Estimates, from a fitted model

ML-estimated band gap [eV]
Re₂Te₀.₂S₁.₈O₁₃ (Pbcm, #57): 2.97
Al₀.₂₆Ga₀.₇₄P (F4̄3m, #216): 2.35
KHoSiS4: 3.55
Ca₂O₅P₂: 5.15
zinc nitride fluoride (Zn₂NF): 3.28
Cs2Sn0.95Pd0.05Cl6: 3.47
Ca₄Si₃S₉Cl₂: 3.77
NiCu₃Cr₄O₁₂: 0.51
Cu₁.₁₂Al₀.₉Se₁.₈₈: 2.61
Fe₂.₃₉₇Cu₀.₅₈₈O₃.₆Br₀.₄ (Fd3̄m, #227): 1.21
La1.86Ba0.14NiO4: 3.66
K₃Sm(PS₄)₂: 3.04
Zr₀.₉₃Ti₀.₀₇O₂: 4.47
In₈SbP₇: 1.05
SiP4Pb9O17: 3.52
N₂CdGe: 2.24
Eu₀.₀₂Sr₁.₉₈SnS₄: 2.43
Sr₃N₀.₈₄₆₄P₀.₀₇₃₆O₀.₀₆Sb: 1.15
KVSrSe₄: 1.47
Ba₀.₉₅Sr₀.₀₅MnH₉: 2.63
Sc₂Se₀.₃S₂.₇: 1.99
CuBiS₀.₉₄Se₀.₀₆Cl₂: 1.28
Al₄Sn₀.₀₁Ge₀.₉₉O₈: 6.69
Mn3As2Br4S4: 2.34
Cs₂Pb₀.₉₆Se₀.₀₄Cl₆: 2.84
Cu₆Ge₅.₆₄Pb₀.₃₆O₂₄H₁₂: 3.51
Ba₂NaGeBr₉: 3.52
Ca₀.₈Ba₀.₂BrI: 5.42
KBaAlF₆: 10.26
CaCSePCl: 3.05
Tl2SiHgS4: 2.24
CrInSe9Tb4 (Aea2): 1.14